# Estimates from a network trained on simulations for materials that may not exist (not simulated directly)

1. Sn6Zn4Mn3Se8 [P4/mmm, #123]: ML-HSE06 estimated energy band gap 0.00 eV
2. MnCoS2 [R3m, #160]: ML-HSE06 estimated energy band gap 1.76 eV
3. MgSc2B6 [P6/mmm, #191]: ML-HSE06 estimated energy band gap 0.00 eV
4. Bi5Na11O11 [Cm, #8]: ML-HSE06 estimated energy band gap 0.84 eV